Approximate values: calculated results with some random noise added.

The entry for the AlGaN (25% Al)/AlGaN (87.5% Al) heterojunction, strained to AlN (0001) records the approximate HSE06 with spin–orbit coupling barrier height for electrons going from Al0.25Ga0.75N to Al0.875Ga0.125N as 1.01 eV.
The table lists the approximate dielectric-dependent hybrid with spin–orbit coupling barrier height for electrons going from SrZrO3 to La0.5Bi0.5InO3 for the SrZrO3/La0.5Bi0.5InO3 heterojunction, strained to KTaO3 (001) (remark: this method failed a lab check: barrier for electrons) as -0.6 eV.
Here the barrier height for electrons going from Zn0.5Mg0.5S0.625Se0.375 to ZnSe for the Zn0.5Mg0.5S0.625Se0.375/ZnSe heterojunction, strained to ZnSe (110) is given by approximate HSE06 with spin–orbit coupling as about -0.43 eV.
With the approximate HSE06 with spin–orbit coupling functional, the barrier height for electrons going from GaAs0.5625Sb0.4375 to In0.9375Ga0.0625P for the GaAsSb (43.75% Sb)/InGaP (93.75% In) heterojunction, strained to InP (110) works out to about 0.0 eV.
The approximate HSE06 with spin–orbit coupling result for the barrier height for electrons going from In0.25Al0.0625Ga0.6875As to In0.4375Al0.5Ga0.0625As0.75P0.25 of the In0.25Al0.0625Ga0.6875As/In0.4375Al0.5Ga0.0625As0.75P0.25 heterojunction, strained to InP (001) is about 0.43 eV.
Our approximate HSE06 with spin–orbit coupling estimate of the barrier height for electrons going from In0.0625Al0.9375N to In0.0625Al0.8125Ga0.125N for the InAlN (6.25% In)/In0.0625Al0.8125Ga0.125N heterojunction, strained to AlN (10−10) is about -0.26 eV.
Modelling the GaAsP (12.5% P)/AlPSb (18.75% Sb) heterojunction, strained to AlP0.8125Sb0.1875 (001) with approximate HSE06 with spin–orbit coupling, one finds that the barrier height for electrons going from GaAs0.875P0.125 to AlP0.8125Sb0.1875 is -0.36 eV.
In this work, the barrier height for electrons going from Ge to AlAs0.5P0.4375Sb0.0625 for the Ge/AlAs0.5P0.4375Sb0.0625 heterojunction, strained to GaAs (110) (remark: this method failed a lab check: barrier for electrons) at the approximate HSE06 with spin–orbit coupling level is -0.13 eV.
In this work, the barrier height for electrons going from SrTiO3 to AgNbO3 for SrTiO3/AgNbO3 on SrTiO3(001) (remark: this method failed a lab check: barrier for electrons) at the approximate dielectric-dependent hybrid with spin–orbit coupling level is -0.69 eV.
We consider In0.875Al0.125As/InP on InAs0.0625P0.9375(001), for which the approximate HSE06 with spin–orbit coupling barrier height for electrons going from In0.875Al0.125As to InP is 0.39 eV.
Approximate dielectric-dependent hybrid with spin–orbit coupling predicts the barrier height for electrons going from PbZr0.25Sn0.75O3 to PbSnO3 for the PbZr0.25Sn0.75O3/PbSnO3 heterojunction, strained to PbZr0.25Sn0.75O3 (001) (remark: this method failed a lab check: barrier for electrons) to be -0.81 eV.
The approximate HSE06 with spin–orbit coupling data give the barrier height for electrons going from GaP0.3125Sb0.6875 to In0.375Ga0.625As for the GaPSb (68.75% Sb)/InGaAs (37.5% In) heterojunction, strained to InP (110) as about -0.8 eV.
Modelling the AlAsSb (31.25% Sb)/InAlP (81.25% In) heterojunction, strained to InP (001) with approximate HSE06 with spin–orbit coupling, one finds that the barrier height for electrons going from AlAs0.6875Sb0.3125 to In0.8125Al0.1875P is 0.07 eV.
The barrier height for electrons going from In0.375Al0.625As to In0.5Ga0.5As0.375P0.625 that approximate HSE06 with spin–orbit coupling assigns to the InAlAs (37.5% In)/In0.5Ga0.5As0.375P0.625 heterojunction, strained to InP (001) is -0.67 eV.
